Surrogate-model predictions for materials that may not exist.

When I1 O2 Zr2 [No. 139] is calculated with ML-r2SCAN+rVV10, the modulus of rigidity (G) is 44 GPa.
When In1 Sc1 Zn1 [No. 1] is calculated with ML-DFT-r2SCAN, the estimated band gap is 0.0 eV.
When orthorhombic ZrGe (001) on top of cubic SrZrO3 (100), fit 2 is calculated with ML-r2SCAN+rVV10 (remark: this method failed a lab check), the work of separation (WoS) is 1.5 J m-2.
When Cs2SnBr6 [Fm-3m] is calculated with ML-r2SCAN+rVV10 (remark: without LO-TO splitting), the highest phonon wavenumber at q = 0 (without LO–TO splitting) is 210 cm-1.
When BaSrSn2P4O16 [I41/amd] is calculated with ML-DFT-r2SCAN, the bulk modulus K is 91 GPa.
When the (001) surface of Pd4 Si4 Ti3 [No. 71] is calculated with ML-DFT-r2SCAN, the γ_surf is 1.9 J m-2.
When a neutral Hf vacancy in C3 Hf4 Sb1 [No. 221] (hafnium chemical potential at its upper limit) is calculated with ML-DFT-r2SCAN, the defect formation enthalpy ΔHf is 2.7 eV.
When the (01-2) surface of GdCr2S3O9F3 [P-1] is calculated with ML-DFT-r2SCAN, the γ_surf is 0.4 J m-2.
We ran ML-DD-RSH-CAM on a Sn atom occupying an In lattice site in corundum-type In2S3 (remark: further charges may be stable) and found that its E(+1/0) - E_VBM is 1.6 eV.
When the Zn0.625Mg0.375S0.125Se0.875/Al0.625Ga0.375As0.25Sb0.75 heterojunction on In0.6875Ga0.3125P(110) is calculated with ML-HSE06 + spin-orbit coupling (remark: this method failed a lab check), the conduction band lineup (Al0.625Ga0.375As0.25Sb0.75 measured from Zn0.625Mg0.375S0.125Se0.875) is 0.1 eV.
When Co12Ru3WN16 [I-4m2] is calculated with ML-DFT-HSE06, the estimated band gap is 0.0 eV.
When the HgxZn1−xSe (x = 0.1875)/CdxMg1−xS (x = 0.25) heterojunction on In0.5Al0.5P(001) is calculated with ML-HSE06 + spin-orbit coupling (remark: this method failed a lab check), the valence band lineup (Hg0.1875Zn0.8125Se measured from Cd0.25Mg0.75S) is 1.4 eV.